Predictions of a model fitted to DFT for real and hypothetical materials (not simulated directly).

We ran ML-r2SCAN on ZnRuLa in P-62m and found that its interband part of Im ε(ω) at a photon energy of 0.75 eV is 59.
We ran ML-r2SCAN on Au3MoCa2Si4 in Pmc2_1 and found that its interband part of Im ε(ω) at a photon energy of 0.75 eV is 28.2.
We ran ML-r2SCAN on Al4Mg3Sc in P4/mmm and found that its interband part of Im ε(ω) at a photon energy of 0.75 eV is 56.
We ran ML-r2SCAN on ScGeAuZn in F-43m and found that its interband part of Im ε(ω) at a photon energy of 0.75 eV is 60.
When Sn2Co2Zn in P4/mbm is calculated with ML-r2SCAN, the interband part of Im ε(ω) at a photon energy of 0.75 eV is 35.9.
When BiSn6Ti4PC5 in R3m is calculated with ML-r2SCAN, the interband part of Im ε(ω) at a photon energy of 0.75 eV is 35.7.
We ran ML-r²SCAN+rVV10 on Zn2BiSb2 in P4/mbm and found that its interband part of Im ε(ω) at a photon energy of 0.75 eV is 58.
We ran ML-r2SCAN on Pd2Cu in Fm-3m and found that its interband part of Im ε(ω) at a photon energy of 0.75 eV is 39.0.